Surrogate-model predictions

- ZrO2 in P42/nmc, Mn in interstitial configuration [+3], tetragonal: surrogate r2SCAN activation energy for migration 2.03 eV
- cubic diamond (C), interstitial nickel next to an extra, interstitial nickel atom: ML-HSE06 (remark: shallow levels aren't counted) ε(-1/-2) referenced to the valence band edge 5 eV
- monoclinic HfO2 in P21/c, Se replacing an O atom beside a Lu_Hf substitution: estimated HSE06 (remark: shallow levels aren't counted) +5/+3 ionization level above the VBM 1 eV
- rutile SnO2, La replacing a Sn atom beside substitutional C on the O sublattice: ML-HSE06 binding energy (positive if they attract) (C_O(+4) + La_Sn(-1) → C_O–La_Sn(+3)) 2.46 eV
- HfZrO4 in Pc, nearest-neighbour configuration of Ba on the Zr sublattice and the Be_Hf substitutional defect, an ordered alloy: ML-predicted HSE06 (remark: shallow levels aren't counted) ε(0/-2) referenced to the valence band edge 1.5 eV
- La2O3 in P-3m1, O-site Cl with an adjacent O vacancy [+1], hexagonal: ML-predicted r2SCAN energy barrier for diffusion (excluding formation) 2.62 eV
- Al, Na substituting Al and migrating via a Al vacancy, fcc: ML-predicted r2SCAN long-range migration barrier 1.15 eV
- 4H-SiC, Au_C-B_C complex: estimated HSE06 (remark: shallow levels aren't counted) location of ε(0/-1) above the valence band edge 1.46 eV
- w-AlN, As atom occupying a N site paired with a Mn interstitial: ML-HSE06 (remark: shallow levels aren't counted) thermodynamic charge transition level (0/-1) from the valence band 5.43 eV
- bulk 2H-WS2, complex of a Cl_S substitution and a K atom at an interstitial site: ML-HSE06 defect-pair binding energy for Cl_S(0) + K_i(+1) → Cl_S–K_i(+1) -0.04 eV
- fcc Pt, substitutional Zr on the Pt sublattice diffusing with a Pt vacancy: ML-r2SCAN kinetic barrier to long-range diffusion 1.53 eV
- zinc-blende GaSb in F-43m, substitutional W on the Ga sublattice paired with Y substituting for Ga: estimated HSE06 (remark: shallow levels aren't counted) transition level above valence band (0/-1) 0.71 eV
- cubic BN, single Fe interstitial adjacent to substitutional S on the N site: ML-estimated HSE06 energy lowering upon pairing, S_N(+1) + Fe_i(+2) → S_N–Fe_i(+3) -1.85 eV
- silicon, diffusing As interstitials [0]: estimated HSE06 hopping barrier for long-range diffusion 0.38 eV
- zinc-blende SiGe, first-neighbour pair formed by interstitial Be and a single O interstitial, an ordered alloy: ML-predicted HSE06 E_B (neutral) 0.57 eV
- rutile GeO2, C on O's site next to C on O's site: ML-estimated HSE06 (remark: shallow levels aren't counted) depth of the +6/+5 level below the CBM 3.38 eV
- bixbyite In2O3 in Ia-3, carbon on the indium site next to carbon in place of one oxygen atom: ML-estimated HSE06 (remark: shallow levels aren't counted) +4/+3 charge-state transition energy above the VBM 1.88 eV
- α-Al2O3, Hf_i in the 0 charge state: estimated r2SCAN migration enthalpy 2.35 eV
- B1 MgO, V_Mg-V_O pair: ML-predicted HSE06 binding energy for v_Mg(-2) + v_O(+1) → v_Mg–v_O(-1) 1.29 eV
- sinoite (Si2N2O), substitutional Mn on the Si site and I at a site normally held by O side by side: surrogate HSE06 binding energy of the pair in charge state +3 0.46 eV
- diamond-cubic Ge in Fd-3m, 1NN complex of Cl at an interstitial site with Re on the Ge sublattice: ML-estimated HSE06 association energy for Re_Ge(0) + Cl_i(0) → Re_Ge–Cl_i(0) 1.19 eV
- wurtzite ZnO in P63mc, C_O-Ga_Zn complex: surrogate HSE06 binding energy with the Fermi level at the valence band's top -1.76 eV
- 2H-MoS2 in P63/mmc, interstitial Fe next to interstitial S: ML-predicted HSE06 fixed-charge binding energy for Fe_i(+1) + S_i(0) → Fe_i–S_i(+1) 0.67 eV
- β-Ga2O3 in C2/m, Cu_Ga-Mo_Ga pair: ML-HSE06 binding energy of the complex formed via Cu_Ga(0) + Mo_Ga(+3) → Cu_Ga–Mo_Ga(+3) 0.31 eV